Surrogate-model predictions

crystal & space group & case & method & remark & result \\
\hline
orthorhombic Si2N2O & - & P substituting for N with one In atom in place of a host Si atom as its nearest neighbour & ML-predicted HSE06 & shallow levels aren't counted & +3/+1 charge-state transition energy above the VBM 0.73 eV \\
silicon & - & Cr_i-Cu_i pair & ML-HSE06 & shallow levels aren't counted & transition level above valence band (+1/0) 1.07 eV \\
quartz (SiO2) & P3221 & complex of interstitial Li and a Li interstitial & surrogate HSE06 & shallow levels aren't counted & +2/0 ionization level above the VBM 4.97 eV \\
zinc-blende SiGe & F-43m & O on the Ge sublattice directly beside B occupying one Ge site, an ordered alloy & ML-HSE06 & shallow levels aren't counted & thermodynamic charge transition level (+1/0) from the valence band 0.52 eV \\
β-Si3N4 & - & N vacancy next to a Si vacancy & surrogate HSE06 & shallow levels aren't counted & location of ε(-3/-5) above the valence band edge 5.75 eV \\
zinc-blende GaAs & - & As on Ga's site next to Be on Ga's site & surrogate HSE06 & shallow levels aren't counted & energy of the 0/-1 transition above the valence band top 1.09 eV \\
o-HfO2 & Pca21 & Re on Hf's site next to Si on Hf's site & estimated HSE06 & shallow levels aren't counted & E(+1/0) − E_VBM 4.05 eV \\
beta-Ga2O3 & C2/m & one As atom in place of a host O atom next to P occupying one Ga site & estimated HSE06 & shallow levels aren't counted & ε(+2/+1) above the valence band maximum 1.55 eV \\
wurtzite AlN & P63mc & Ca on Al's site next to W on Al's site & ML-estimated HSE06 & shallow levels aren't counted & location of ε(0/-1) above the valence band edge 4.39 eV \\
bulk hexagonal BN & - & nearest-neighbour pair of a single N vacancy and substitutional Li on the B site & ML-HSE06 & shallow levels aren't counted & transition level for +1/0 relative to the VBM 0.97 eV \\
rutile (TiO2) & - & Al_Ti-Re_Ti pair & ML-predicted HSE06 & shallow levels aren't counted & thermodynamic charge transition level (+1/0) from the valence band 2.55 eV \\
α-Al2O3 & - & single Cu interstitial with the H_i defect as its nearest neighbour & surrogate HSE06 & shallow levels aren't counted & transition level above valence band (+3/+2) 2.17 eV \\
zinc-blende GaP & - & zinc at a gallium site beside iron replacing a gallium atom & ML-HSE06 & shallow levels aren't counted & transition level for -1/-2 relative to the VBM 1.25 eV \\
rhombohedral LaAlO3 & - & Ta_La substitutional defect adjacent to the La vacancy & ML-predicted HSE06 & shallow levels aren't counted & -2/-3 level relative to the VBM 4.97 eV \\
germanium & - & 1NN complex of the V_Ge defect with the C interstitial & ML-predicted HSE06 & shallow levels aren't counted & 0/-1 level, VBM-referenced 0.32 eV \\
rutile SnO2 & P42/mnm & I on O's site next to Na on Sn's site & surrogate HSE06 & shallow levels aren't counted & thermodynamic charge transition level (-1/-2) from the valence band 1.95 eV \\
monoclinic ZrO2 & P21/c & Sc on Zr's site next to interstitial C & surrogate HSE06 & shallow levels aren't counted & ε(-2/-3) − E_V 3.88 eV \\
3C-SiC & - & C at a site normally held by Si as a nearest neighbour of substitutional Au on the Si site & ML-estimated HSE06 & shallow levels aren't counted & thermodynamic charge transition level (0/-1) from the valence band 0.9 eV \\
wurtzite GaN & P63mc & Hf on Ga's site next to P on Ga's site & ML-estimated HSE06 & shallow levels aren't counted & E(+3/+1) − E_VBM 2.33 eV \\
wurtzite ZnO & P63mc & nearest-neighbour pair of a single Ni interstitial and the Cr_i defect & surrogate HSE06 & shallow levels aren't counted & energy of the +3/+2 transition above the valence band top 0.74 eV \\
Hf0.5Zr0.5O2 in hafnia's polar orthorhombic form, with Hf and Zr in alternate (001) planes & - & interstitial Mn atom next to a single Ga atom replacing O & ML-estimated HSE06 & shallow levels aren't counted & transition level above valence band (-1/-2) 4.28 eV \\
hafnon (HfSiO4) & - & first-neighbour pair formed by the In-on-Si substitution and a vacancy left by a missing Si atom & ML-predicted HSE06 & shallow levels aren't counted & 0/-1 charge-state transition energy above the VBM 1.41 eV \\
bixbyite In2O3 & - & Be on In's site next to Cl on O's site & ML-predicted HSE06 & shallow levels aren't counted & (+1/0) level measured from the valence band maximum 0.66 eV \\
rock-salt MgO & - & C at a site normally held by O and the C-on-Mg substitution on neighbouring sites & estimated HSE06 & shallow levels aren't counted & +1/0 ionization level above the VBM 3 eV \\
bulk 2H-WSe2 & - & Se_i interstitial beside a W vacancy & ML-HSE06 & shallow levels aren't counted & +1/0 thermodynamic level (from VBM) 0.06 eV \\
crystalline InGaZnO4, with Ga and Zn ordered in rows & - & As_O substitution paired with Li in place of one Zn atom & ML-estimated HSE06 & shallow levels aren't counted & location of ε(-1/-2) above the valence band edge 2.87 eV \\
diamond (C) & - & C_i-Cu_i pair & ML-predicted HSE06 & shallow levels aren't counted & transition level for +1/0 relative to the VBM 1.87 eV \\
hexagonal La2O3 & - & Cl on O's site next to Hf on La's site & surrogate HSE06 & shallow levels aren't counted & +2/0 level, VBM-referenced 4.72 eV \\
In0.5Ga0.5As, with In and Ga in alternate (001) planes (the real alloy is mostly random) & - & Ti occupying one In site with an interstitial N atom as its nearest neighbour & ML-predicted HSE06 & shallow levels aren't counted & ε(+1/0) above the valence band maximum 0.05 eV \\
rutile GeO2 & - & Ca on Ge's site next to Ti on Ge's site & ML-predicted HSE06 & shallow levels aren't counted & transition level above valence band (+2/+1) 0.01 eV \\
bixbyite Sc2O3 & - & B on Sc's site next to a vacancy of O & ML-estimated HSE06 & shallow levels aren't counted & thermodynamic charge transition level (+2/+1) from the valence band 3.95 eV \\
zinc-blende BAs & - & nearest-neighbor pair of an extra, interstitial copper atom and a chromium interstitial & estimated HSE06 & shallow levels aren't counted & ε(0/-1) − E_V 1.82 eV \\